Pd3Si4O10(O2) (space group Cc)
functional: ML-r2SCAN+rVV10
stiffness matrix element C33: 101 GPa

BaCu2Ge2O7 (space group Pnma)
functional: ML-r2SCAN meta-GGA
stiffness matrix element C33: 144 GPa